Predictions of a model fitted to DFT for possibly hypothetical materials (not simulated directly):

According to ML-r2SCAN+rVV10, C10H8HgCl2I2P2 (P2_1/c) has an effective mass of a hole (m*_h) of 3.8 mₑ. According to ML-DFT (r2SCAN), Zr3AuNb (P1) has a plasma energy ħω_p of 2.63 eV. At the ML-r2SCAN+rVV10 with HSE06 band edges level, the Au(110)/GaSe(0001) (P6_3/mmc) interface (remark: this method failed a lab check) shows a Schottky barrier Φ_n of 0.55 eV. According to ML-r2SCAN+rVV10, the NiGa2Se4 bilayer (remark: this method failed a lab check) has a separation work of 0.272 J/m².